Calculated results with some random noise added

monoclinic HfO2 (space group P21/c), C_O-Y_Hf complex | approximate HSE06 | location of ε(+3/+2) above the valence band edge 2.73 eV
α-quartz SiO2, nearest-neighbour configuration of substitutional Sn on the Si site and Sn on the Si sublattice | approximate HSE06 | complex binding energy with E_F at mid-gap -0.25 eV
m-ZrO2, 1NN complex of one H atom in an interstitial position with the Ta-on-Zr substitution | approximate HSE06 | binding energy when E_F lies at mid-gap -0.24 eV
4H-SiC, vanadium incorporated on the Si sublattice paired with Mg incorporated on the Si sublattice | approximate DFT-HSE06 | acceptor ionization energy (0/-) 0.71 eV
hexagonal BN, aluminum in place of one boron atom next to carbon on the boron site | approximate HSE06 | depth of the +1/0 level below the CBM 1.3 eV
InP, Cl(i)(-1), zinc-blende | approximate r2SCAN | migration enthalpy (in all three dimensions) 1.4 eV
alpha-Al2O3, La_Al-Zr_Al pair | approximate HSE06 (remark: some electrons of La_Al–Zr_Al(-2) may be the host's own) | complex binding energy, La_Al(0) + Zr_Al(-1) + e⁻ → La_Al–Zr_Al(-2) 1.06 eV
Si (space group Fd-3m), B_Si–V_Si pair with charge 0, diamond-cubic, unpaired electrons: 1 | approximate r2SCAN | kinetic barrier to long-range diffusion (in all three dimensions) 2.8 eV